formula	symmetry	functional	remark	result
largely disordered PtY gate on amorphous ZrO2	-	ML-DFT-r2SCAN	a learned potential made the glass	unrelaxed work of adhesion 4.14 J m-2
ZnTe (100)/NdSe2 (100)	-	ML-r2SCAN+rVV10 with HSE06 band edges	4f levels left out	barrier height for holes going from ZnTe to NdSe2 0.42 eV
amorphous Zr0.6Hf0.4O2 on 3C-SiC	-	ML-r2SCAN with hybrid band edges	a learned potential made the glass; this method failed a lab check	barrier height for electrons going from 3C-SiC to Zr0.6Hf0.4O2 2.06 eV
Dy4HoMn6Au	R-3m	ML-DFT-r2SCAN	-	elastic shear modulus 41.1 GPa
CaSb	Pbca	ML-DFT-r2SCAN	-	estimated bandgap energy 0.42 eV
interface of In0.125Al0.3125Ga0.5625As with In0.0625Al0.1875Ga0.75As, pseudomorphic on GaAs(001)	-	ML-HSE06 with spin–orbit coupling	this method failed a lab check	barrier height for electrons going from In0.125Al0.3125Ga0.5625As to In0.0625Al0.1875Ga0.75As -0.09 eV
Sc2In8Sn3Au	I4/mmm	ML-DFT-r2SCAN	-	elastic shear modulus 18.9 GPa
ordered Zr0.25Ti0.75As	Cmmm	ML-DFT-r2SCAN	-	bulk resistivity at room temperature 35.3 μΩ·cm
amorphous Ge35Ga14Se38Te13	-	an ML model of a learned potential	-	ρ_mass 4.87 g cm⁻³
YAg (110)/Ta2Te3 (20-1) interface	-	ML-r2SCAN+rVV10	this method failed a lab check	work of separation 1.33 J m-2
Rh4Ir3Cu	C2/m	ML-DFT-r2SCAN	-	elastic shear modulus 157 GPa
amorphous silicon scandium oxide (Sc/(Si+Sc) = 0.33)	-	ML-DFT-HSE06	a learned potential made the glass	estimated bandgap with tail states 5.62 eV